Estimates, from a fitted model

Columns: ML-estimated lattice constant a [Å]; ML-estimated shear modulus [gigapascals]; ML-estimated Debye temperature θ_D [K]; ML-estimated enthalpy of formation ΔH_f [eV/atom]
Ba3 Lu2 Mg5 O11 (F-43m): 7.75, 66, 421, -3.2
Co1 Mg1 Tm4 (F-43m): 13.81, 27.8, 204, -0.20
VC0.44N0.56 (Fm-3m): 4.077, 171, 782, -0.9
Co1 In5 Tm1 (P4/mmm): 4.505, 39.3, 248, -0.30
Fe2N0.65P0.0405C0.2295 (P-31m): 5.400, 77, 452, -0.06
K2 Sn2 Te6 Zn1 (I4/mcm): 9.45, 9.4, 138, -0.59
B3 Ba3 Ca4 F5 O9 (P6_3mc): 7.79, 37.2, 385, -3.5
Ho4 In1 Ru1 (F-43m): 12.72, 31.9, 207, -0.48